ML estimates for real and hypothetical materials (not first-principles results).

Crystal  Symmetry  Method  Efficiency of an ideal solar cell 0.5 μm thick by direct absorption [%]
C14H6CoKN2O8  I4_1/a, No. 88  ML-r²SCAN+rVV10 shifted to the HSE06 gap  0.0
ordered SrTe0.5S0.5  P4/mmm, No. 123  ML-r²SCAN+rVV10 shifted to the HSE06 gap  4.3
Cs2Cd2Te2O  C2/m, No. 12  ML-r²SCAN+rVV10 shifted to the HSE06 gap  10.0
Rb2AgB2F9  P6_3/mmc, No. 194  ML-r²SCAN shifted to the HSE06 gap  0.0
LaY2O4F  P21/c  ML-r²SCAN shifted to the HSE06 gap  0.0
ScWO4Br  P4/nmm, No. 129  ML-r²SCAN shifted to the HSE06 gap  0.0
CsHo3Se5  Pnma  ML-r²SCAN+rVV10 shifted to the HSE06 gap  4.8
Fr2Ca2GeS5  Fmmm, No. 69  ML-r²SCAN+rVV10 shifted to the HSE06 gap  1.1
RbIn(SeO4)2  P-3, No. 147  ML-r²SCAN shifted to the HSE06 gap  0.0
Ba2LaPaO6  P21/c  ML-r²SCAN shifted to the HSE06 gap  0.0
InMoO4Cl  C2/m  ML-r²SCAN shifted to the HSE06 gap  0.0
Sc2Se2S  Fddd, No. 70  ML-r²SCAN+rVV10 shifted to the HSE06 gap  12.2